Task: estimate the ML-HSE06 result for the Nb-Os-Al compound Nb2OsAl3 in P6_3/mmc.
Answer: predicted band gap 0.00 eV